# Learned estimates of DFT results for possibly hypothetical materials (not simulated directly)

According to ML-HSE06 + SOC, the In0.375Ga0.625As0.5625Sb0.4375/Cd0.3125Mg0.6875S0.125Se0.875 heterojunction (substrate: InP(001)) (remark: this method failed a lab check) has an electron barrier from the first layer into the second of 0.4 eV.
At the ML-HSE06 + SOC level, the InAs/In0.3125Al0.6875As0.4375Sb0.5625 heterojunction (substrate: InSb(001)) (remark: this method failed a lab check) shows an electron barrier from the first layer into the second of 1.0 eV.
According to ML-HSE06 + SOC, the AlSb/In0.75Al0.25As0.6875Sb0.3125 heterojunction (substrate: CdSe0.75Te0.25(110)) (remark: this method failed a lab check) has an electron barrier from the first layer into the second of -1.2 eV.
At the ML-HSE06 + SOC level, the CdSe/GaSb heterojunction (substrate: InAs(001)) (remark: this method failed a lab check) shows an electron barrier from the first layer into the second of 0.7 eV.